These calculated values have been blurred a little, so none is exact

compound & space group & case & method & remark & result \\
\hline
α-quartz SiO2 & - & C on Si's site next to interstitial H & approximate HSE06 & - & binding energy at E_F = the valence band's top 0.46 eV \\
monoclinic ZrO2 & - & F_O-Mg_Zr complex & approximate HSE06 & the host may rearrange around F_O–Mg_Zr(+1) & binding energy of the +1 complex 0.93 eV \\
wurtzite AlN & P63mc & nearest-neighbor pair of S in place of one N atom and a S_N substitution & approximate HSE06 & - & binding energy associated with S_N(0) + S_N(+1) → S_N–S_N(+1) -0.03 eV \\
wurtzite GaN & - & nearest-neighbor pair of an extra, interstitial H atom and O at a N site & approximate HSE06 & - & stabilization energy of the pair in O_N(+1) + H_i(-1) → O_N–H_i(0) 1.17 eV \\
ZB GaAs & - & In-on-Ga substitution paired with the Te-on-As substitution at nearest-neighbour distance & approximate HSE06 & - & E_B (neutral) -0.13 eV \\
ZnTe & - & -3 state of substitutional Na on the Zn sublattice diffusing with a Zn vacancy, zinc-blende & approximate r2SCAN & The guest and the vacancy have formal charges of one sign, so they may repel, and be kept together only by the definition; In r2SCAN a form with the empty site further from the guest, or the host further rearranged, lies up to 0.2 eV below the lowest compact form & energy barrier for diffusion (excluding formation) (in all three dimensions) 1.05 eV \\
2H-WSe2 & - & tungsten vacancy & approximate HSE06 & at or just beyond a band edge in HSE06 & transition level above valence band (+1/0) 0.16 eV \\
4H-SiC & - & complex of arsenic at a silicon site and interstitial oxygen & approximate HSE06 & - & binding energy (positive if they attract) (As_Si(+1) + O_i(0) → As_Si–O_i(+1)) -0.04 eV \\
bixbyite Y2O3 & - & complex of Ca on the Y site and a H atom at an interstitial site & approximate HSE06 & - & +1/0 charge-state transition energy above the VBM 0.47 eV \\
Si2N2O & - & Co_i(+1), orthorhombic, unpaired electrons: 2 & approximate r2SCAN & - & long-range migration barrier (along [0 0 1]) 0.16 eV \\
monoclinic HfO2 & P21/c & Ca_Hf-N_O complex & approximate HSE06 & the host may rearrange around Ca_Hf–N_O(+4); Ca_Hf–N_O(+4) may not be converged; the host may rearrange around Ca_Hf(0) & complex binding energy, Ca_Hf(0) + N_O(+4) → Ca_Hf–N_O(+4) 1.95 eV \\
wurtzite BeO & - & Ca substituting Be and migrating via a Be vacancy [-2] & approximate r2SCAN & - & migration energy (within the (0 0 1) plane) 1.86 eV \\
ZnSe & - & Cr on interstitial sites in the +2 charge state, zinc-blende, unpaired electrons: 4 & approximate HSE06 & - & migration enthalpy (in all three dimensions) 0.37 eV \\
zinc-blende GaSb & - & nearest-neighbour pair of a vacancy left by a missing Ga atom and the Be_Ga substitutional defect & approximate HSE06 & - & binding energy (positive if they attract) (Be_Ga(-1) + v_Ga(-2) → Be_Ga–v_Ga(-3)) -0.17 eV \\
β-Ga2O3 & C2/m & Zr substituting for Ga and substitutional S on the O site side by side & approximate HSE06 & - & charge-conserving binding energy for S_O(0) + Zr_Ga(+1) → S_O–Zr_Ga(+1) -0.63 eV \\
hexagonal La2O3 & - & Hf on La's site next to Si on La's site & approximate HSE06 & the host may rearrange around Hf_La–Si_La(+5) & energy lowering upon pairing, Hf_La(+1) + Si_La(+1) + 3 h⁺ → Hf_La–Si_La(+5) 0.36 eV \\
diamond cubic Si & - & Bi on Si's site next to In on Si's site & approximate HSE06 & - & binding energy in the neutral charge state 1.45 eV \\
rutile SnO2 & - & Cl interstitial, q = +1 & approximate HSE06 & - & rate-limiting migration barrier (along [0 0 1]) 0.37 eV \\
AlAs & F-43m & migration of interstitial B, zinc-blende, charge -1 & approximate HSE06 & - & migration barrier (in all three dimensions) 0.27 eV \\
zinc-blende GaP & - & Te_P-H_i pair & approximate HSE06 & - & binding energy (positive if they attract) (between neutral defects) 2.7 eV \\
BAs & - & Br_i(+1), zinc-blende & approximate r2SCAN & - & migration barrier (in all three dimensions) 1.15 eV \\
LiTaO3 & - & C interstitial carrying total charge -2, rhombohedral & approximate HSE06 & The lowest form's or the saddle's largest moves, in the smaller cell and then in HSE06, add up to over 0.8 Å, so HSE06's value is less sure & migration barrier (in all three dimensions) 1.45 eV \\
sapphire (Al2O3) & - & nearest-neighbor pair of an O interstitial and Ge in place of one Al atom & approximate HSE06 & - & energy gain upon Ge_Al(+1) + O_i(0) → Ge_Al–O_i(+1) -0.24 eV \\
YOF & - & Si on interstitial sites [0], rhombohedral & approximate HSE06 & In r2SCAN a form with the displaced host atom further from the guest, or the host further rearranged, lies up to 0.4 eV below the lowest compact form; In r2SCAN the search met a form with two or more host atoms on other elements' sites, 1.7 eV under the path's top & hopping barrier for long-range diffusion (within the (0 0 1) plane) 0.54 eV \\